{"compound": "Ga1 N1", "space_group": "F-43m", "system": "N_Ga", "method": "ML-HSE", "remark": "further charges may be stable", "transition level above valence band (+1/0) [eV]": 1.95}
{"compound": "Mg3HgTe4", "space_group": "P-43m", "system": "Al on Mg's site", "method": "ML-r2SCAN+rVV10 with HSE06 band edges", "remark": "further charges may be stable", "transition level above valence band (+1/0) [eV]": 1.98}
{"compound": "Al2 O12 Se4 Sr1", "space_group": "P-1", "system": "Sr_Al", "method": "ML-DD-RSH-CAM", "remark": "further charges may be stable", "transition level above valence band (+1/0) [eV]": 1.34}
{"compound": "ScGa7P8", "space_group": "F-43m", "system": "Si on P's site", "method": "ML-HSE", "remark": "further charges may be stable", "transition level above valence band (+1/0) [eV]": 0.18}
{"compound": "F1 O1 Y1", "space_group": "P21/c", "system": "Y-site vanadium", "method": "ML-HSE", "remark": "further charges may be stable", "transition level above valence band (+1/0) [eV]": 2.37}
{"compound": "Ba4SrO5", "space_group": "P-3", "system": "Lu on Sr's site", "method": "ML-HSE", "remark": "further charges may be stable", "transition level above valence band (+1/0) [eV]": 3.70}
{"compound": "C2 Gd1 O6 Tl1", "space_group": "C2/c", "system": "Vac_O", "method": "ML-HSE", "remark": "further charges may be stable", "transition level above valence band (+1/0) [eV]": 2.56}
{"compound": "Ca3ZrSi2O9", "space_group": "P21/c", "system": "La on Ca's site", "method": "ML-r2SCAN with HSE06 band edges", "remark": "further charges may be stable", "transition level above valence band (+1/0) [eV]": 5.39}
{"compound": "Al7 Ga1 N8", "space_group": "Cm", "system": "Si_Ga", "method": "ML-r2SCAN with HSE06 band edges", "remark": "further charges may be stable", "transition level above valence band (+1/0) [eV]": 5.19}
{"compound": "Cd5 S1 Se4", "space_group": "R3m", "system": "Se_Cd", "method": "ML-r2SCAN with HSE06 band edges", "remark": "further charges may be stable", "transition level above valence band (+1/0) [eV]": 0.42}
{"compound": "Ba2SrWO6", "space_group": "C2/m", "system": "Re on W's site", "method": "ML-r2SCAN with HSE06 band edges", "remark": "further charges may be stable", "transition level above valence band (+1/0) [eV]": 3.21}
{"compound": "O3 Sn1 Sr1", "space_group": "I4/mcm", "system": "F_O", "method": "ML-r2SCAN with HSE06 band edges", "remark": "further charges may be stable", "transition level above valence band (+1/0) [eV]": 3.47}
{"compound": "BaSi4O9", "space_group": "P321", "system": "Cr on Si's site", "method": "ML-HSE", "remark": "further charges may be stable", "transition level above valence band (+1/0) [eV]": 1.35}
{"compound": "LiAlSe2", "space_group": "I-42d", "system": "Tm on Li's site", "method": "ML-r2SCAN+rVV10 with HSE06 band edges", "remark": "further charges may be stable; 4f levels left out", "transition level above valence band (+1/0) [eV]": 3.07}
{"compound": "Mg1 S5 Zn4", "space_group": "P3m1", "system": "Gd_Zn", "method": "ML-HSE", "remark": "further charges may be stable; 4f levels left out", "transition level above valence band (+1/0) [eV]": 3.38}
{"compound": "Ag1 In1 Se1 Te1", "space_group": "Cc", "system": "Sr_Ag", "method": "ML-HSE", "remark": "further charges may be stable", "transition level above valence band (+1/0) [eV]": 0.92}
{"compound": "As4 Sr3", "space_group": "Fdd2", "system": "C_As", "method": "ML-HSE", "remark": "further charges may be stable", "transition level above valence band (+1/0) [eV]": 0.64}
{"compound": "Al2S3", "space_group": "I41/amd", "system": "F on S's site", "method": "ML-r2SCAN with HSE06 band edges", "remark": "further charges may be stable", "transition level above valence band (+1/0) [eV]": 2.53}
{"compound": "Cr1 K3 Sc2 Se6", "space_group": "C2/m", "system": "Sb_Cr", "method": "ML-HSE", "remark": "further charges may be stable", "transition level above valence band (+1/0) [eV]": 1.09}
{"compound": "Sn3Ge5S12", "space_group": "P21", "system": "Ge vacancy", "method": "ML-r2SCAN with HSE06 band edges", "remark": "further charges may be stable", "transition level above valence band (+1/0) [eV]": 0.44}
{"compound": "Bi2 O6 Zn1 Zr1", "space_group": "R3", "system": "Al_Zn", "method": "ML-r2SCAN with HSE06 band edges", "remark": "further charges may be stable", "transition level above valence band (+1/0) [eV]": 3.35}
{"compound": "orthorhombic perovskite KCaF3", "system": "Nd_Ca", "method": "ML-r2SCAN with HSE06 band edges", "remark": "further charges may be stable; 4f levels left out", "transition level above valence band (+1/0) [eV]": 8.24}
{"compound": "Hf1 O4 Ti1", "space_group": "I41/a", "system": "H_i", "method": "ML-HSE", "remark": "further charges may be stable", "transition level above valence band (+1/0) [eV]": 3.80}
{"compound": "ZnAl2O4", "space_group": "Fd-3m", "system": "In on Zn's site", "method": "ML-r2SCAN with HSE06 band edges", "remark": "further charges may be stable", "transition level above valence band (+1/0) [eV]": 5.54}
{"compound": "AuAsS", "space_group": "Pca21", "system": "Br on S's site", "method": "ML-r2SCAN+rVV10 with HSE06 band edges", "remark": "further charges may be stable", "transition level above valence band (+1/0) [eV]": 0.57}
{"compound": "Cd2TeSe", "space_group": "I-42d", "system": "La on Se's site", "method": "ML-HSE", "remark": "further charges may be stable", "transition level above valence band (+1/0) [eV]": 1.20}
{"compound": "Ca2SiO4", "space_group": "P21/c", "system": "F on O's site", "method": "ML-r2SCAN with HSE06 band edges", "remark": "further charges may be stable", "transition level above valence band (+1/0) [eV]": 5.52}
{"compound": "Mg1 O3 Ti1", "space_group": "R-3", "system": "Fe_Mg", "method": "ML-r2SCAN with HSE06 band edges", "remark": "further charges may be stable", "transition level above valence band (+1/0) [eV]": 3.41}
{"compound": "Sc2Se3", "space_group": "C2/m", "system": "Nb on Sc's site", "method": "ML-HSE", "remark": "further charges may be stable", "transition level above valence band (+1/0) [eV]": 0.80}
{"compound": "Al1 Ca2 N1 O2", "space_group": "Cmc21", "system": "Al_Ca", "method": "ML-r2SCAN with HSE06 band edges", "remark": "further charges may be stable", "transition level above valence band (+1/0) [eV]": 3.58}
{"compound": "Ba1 Ca1 O2", "space_group": "Pnma", "system": "Ca_Ba", "method": "ML-r2SCAN with HSE06 band edges", "remark": "further charges may be stable", "transition level above valence band (+1/0) [eV]": 0.56}
{"compound": "C2 O2 P2 Sr1", "space_group": "C2/c", "system": "O_i", "method": "ML-r2SCAN with HSE06 band edges", "remark": "further charges may be stable", "transition level above valence band (+1/0) [eV]": 0.59}